We used a machine-learned model to estimate what the named method would give for every value below; these are not calculations or measurements. Some random noise has been added.

With the ML-predicted DFT-r2SCAN functional, the relaxed work of adhesion for the CuAu(101)-on-Si-terminated X1 oxyorthosilicate-type La₂SiO₅(010) interface carrying an amount of manganese equivalent to 0.40 ML (remark: not checked against measurements) works out to about 1.0 J m-2.
Next is boron at a site normally held by Ge at the plane of contact between Mo₃Si (A15) and Ge(111) (remark: an idealized interface), where ML-predicted DFT-r2SCAN puts the segregation energy (minimum dopant energy over interface sites minus its energy within the semiconductor) at about -0.3 eV.
Using ML-predicted DFT-HSE06, we find that the cluster binding energy (isolated neutral vacancy and dopants minus the neutral cluster) for a complex of one vacancy and one Sn and three Zn on adjoining lattice sites in Si (silicon) is about 6.5 eV.
The binding energy Eb (positive = bound) for neutral defects for the Nb-P pair (NbGe–PGe) in zinc-blende Si0.5Ge0.5 (chemically ordered alloy), according to ML-predicted DFT-HSE06, is about 0.51 eV.
For the segregation energy (best interface site versus semiconductor bulk, negative values favour pile-up) of an interface between CuGa₂ (relaxed from COD 1524302) and Ge(111) containing an interstitial nitrogen atom (remark: an idealized interface), ML-predicted DFT-r2SCAN yields -2.2 eV.
Property: binding energy E_b (energy cost of separating the pair) for neutral pair from neutral constituents; system: Ca on Ga's site next to interstitial Hf in CuAu-I ordered InGaAs2 (P-4m2, an ordered alloy); ML-predicted DFT-HSE06 value: 1.3 eV.
With the ML-predicted DFT-r2SCAN functional, the dopant segregation energy (positive if the dopant prefers the semiconductor interior to every interface site) for an interstitial chromium atom at the interface that Si(100) forms with Mo₃Ge (A15) (remark: an idealized interface) works out to -3.2 eV.
Turning to a single silver interstitial attached to a vacancy decorated with three Se on adjacent substitutional sites in diamond-cubic Ge (Fd-3m), the ML-predicted DFT-HSE06 capture energy (drop in energy on adding one neutral interstitial to the neutral cluster) amounts to about 2.33 eV.
In the case of the N interstitial adjacent to the Pt interstitial in 3C-SiC, the binding energy E_b (neutral defects, isolated defects minus complex) from ML-predicted DFT-HSE06 is 2.68 eV.
Result for a S–Ru defect pair (S<sub>Ge</sub>–Ru<sub>i</sub>) in zinc-blende SiGe (ordered alloy structure), ML-predicted DFT-HSE06 level, E<sub>b</sub> (positive if bound) for neutral pair from neutral constituents: about 2.00 eV.
According to ML-predicted r2SCAN+rVV10, the film-substrate work of separation (including relaxation, with the impurity remaining on the surface where it is more stable) for Al₃Sc(111) in contact with C40-type TaSi₂(0001) across an interface containing 12.7 atoms/nm² of sulfur (remark: this method has passed no lab check, and failed one on pairs that react) equals about 2.0 J m-2.
For a carbon–aluminum defect pair (C_O–Al_i) in rutile SnO2, the binding energy of the complex (> 0 is attractive) for neutral defects expected from ML-predicted DFT-HSE06 is 2.6 eV.
